P41212 MgAs4(101) on F-43m CdTe(111)B was studied in ML-r2SCAN+rVV10 with HSE06 band edges, where its valence offset (film less substrate) equals 0.09 eV.

Within ML-r2SCAN, a neutral Bi vacancy in Sc3Zn4BiP4S4 (space group Cc) (Bi-rich) is found to have a defect formation energy of 0.99 eV.